Estimated by a model fitted to DFT

crystal & case & functional & remark & transition level above valence band (-1/-2) [eV] \\
\hline
3C-silicon carbide & potassium on the silicon site neighboring arsenic on the carbon site & estimated HSE & shallow levels aren't counted & 1.46 \\